Properties predicted by machine learning for known or invented materials (not simulated directly)

crystal & space group & system & functional & remark & result \\
\hline
I4/mmm TiGa3(101) on P4/mbm YB4(001) & - & - & ML-r2SCAN+rVV10 & this method failed a lab check & interface separation energy 3.4 J m⁻² \\
Mg5NbAl3Si2W9 & I4/mmm & - & ML-r²SCAN & - & heat of formation 0.0 eV per atom \\
Al$_8$Cu$_4$Sc & I4/mmm & V$_{Al}$ (q = 0), Al-rich & ML-r²SCAN & - & defect formation enthalpy ΔH$_f$ 0.5 eV \\
a-Co$_{59}$Sc$_9$B$_{32}$ (at.%) & - & - & ML-r²SCAN & a learned potential made the glass & formation energy per atom -0.1 eV per atom \\
Li$_3$O$_{36}$TcV$_{14}$ & P2 & - & ML-r2SCAN+U & - & electron effective mass m* 12 m₀ \\
Be$_3$Cs$_2$Te$_4$ & Pnma & - & ML-HSE06 & - & predicted energy gap 3.0 eV \\
(211)-oriented Ba$_2$BiGdO$_6$ surface & Fm$\bar{3}$m & - & ML-r2SCAN+rVV10 & - & γ$_{surf}$ 1.3 J m⁻² \\
H$_4$Mn$_8$NpO$_6$ & C2/c & - & ML-r2SCAN+rVV10 & - & compression modulus 92 GPa \\
double perovskite DyNbO$_6$Sr$_2$ & - & W$_{Nb}$ & ML-HSE06 & further charges may be stable; 4f levels left out & charge-state transition level (0/-1) referenced to the VBM 4.5 eV \\
BaSn$_{0.5}$Ti$_{0.5}$O$_3$/LaScO$_3$ interface, strained to PbSnO$_3$ (001) & - & - & an ML model of a dielectric-dependent hybrid with spin–orbit coupling & this method failed a lab check & conduction band step from BaSn$_{0.5}$Ti$_{0.5}$O$_3$ to LaScO$_3$ 1.5 eV \\
AgLaO$_7$Ta$_2$ & Imma & - & ML-HSE06 & - & predicted energy gap 3.2 eV \\
Si(100) covered by V$_2$C, with Cl segregated at the interface & - & - & ML-r2SCAN with HSE06 band edges & this method failed a lab check & Schottky barrier to the conduction band 0.5 eV \\